Machine-learning estimates, not calculations

compound & functional & remark & result \\
\hline
R-3m PdCoO2(01-12) on P21/c Pd7Se2(001) & estimated r2SCAN+rVV10 & - & work of separation (WoS) 1.5 J m⁻² \\
Pmmn CuTe(001) on I4/mcm Hf2Si(101) & estimated r2SCAN+rVV10 & - & work of separation (WoS) 1.6 J m⁻² \\
Hf$_{3}$Ge$_{2}$(110) (P4/mbm)/GeS(001) (Pnma) interface & estimated r2SCAN+rVV10 & this method failed a lab check: work of separation & work of separation (WoS) 2.5 J m⁻² \\
Pb(100) (Fm$\bar{3}$m)/Sr$_{3}$GeO(100) (Pnma) interface & estimated r2SCAN+rVV10 & this method failed a lab check: work of separation & work of separation (WoS) 1 J m⁻² \\
P6222 TaGe2(0001) on Pnma BaCu2Se2(101) & estimated r2SCAN+rVV10 & this method failed a lab check: work of separation & work of separation (WoS) 1.5 J m⁻² \\
HfB$_{2}$(11$\bar{2}$0) (P6/mmm)/Pd$_{3}$S(111) (Cmcm) interface & estimated r2SCAN+rVV10 & - & work of separation (WoS) 4.3 J m⁻² \\
Ti$_{3}$O(0001) (P$\bar{3}$1c)/YAg(111) (Pm$\bar{3}$m) interface & estimated r2SCAN+rVV10 & - & work of separation (WoS) 3.1 J m⁻² \\
BaPd(010) (Cmcm)/Sr$_{3}$V$_{2}$O$_{8}$(0001) (R$\bar{3}$m) interface & estimated r2SCAN+rVV10 & this method failed a lab check: work of separation & work of separation (WoS) 0.9 J m⁻² \\
WSi$_{2}$(101) (I4/mmm)/NiB(010) (Cmcm) interface & estimated r2SCAN+rVV10 & - & work of separation (WoS) 3.1 J m⁻² \\
NbSi$_{2}$(10$\bar{1}$0) (P6$_{2}$22)/Ru$_{7}$B$_{3}$(11$\bar{2}$0) (P6$_{3}$mc) interface & estimated r2SCAN+rVV10 & - & work of separation (WoS) 4.9 J m⁻² \\
NdB$_{3}$O$_{6}$(10$\bar{1}$) (C2/c)/Sr$_{2}$TiO$_{4}$(001) (I4/mmm) interface & estimated r2SCAN+rVV10 & - & work of separation (WoS) 0.9 J m⁻² \\
TiSi$_{2}$(010) (Cmcm)/PdGe(101) (Pnma) interface & estimated r2SCAN+rVV10 & - & work of separation (WoS) 2.8 J m⁻² \\
SiO$_{2}$(01$\bar{1}$1) (P3$_{2}$21)/Li$_{2}$ZrF$_{6}$(10$\bar{1}$0) (P$\bar{3}$1m) interface & estimated r2SCAN+rVV10 & - & work of separation (WoS) 0.8 J m⁻² \\
Ti$_{6}$O(10$\bar{1}$0) (P$\bar{3}$1c)/VNi$_{3}$(001) (I4/mmm) interface & estimated r2SCAN+rVV10 & - & work of separation (WoS) 4.9 J m⁻² \\
Ag(111)/TiO2-terminated SrTiO$_{3}$(001) (cubic perovskite type) & estimated r2SCAN+rVV10 & this method failed a lab check: a work of adhesion's change between two substrates & interfacial cleavage energy 0.9 J m⁻² \\
PtGe(001) (Pnma)/WN(10$\bar{1}$0) (P$\bar{6}$m2) interface & estimated r2SCAN+rVV10 & - & work of separation (WoS) 1.2 J m⁻² \\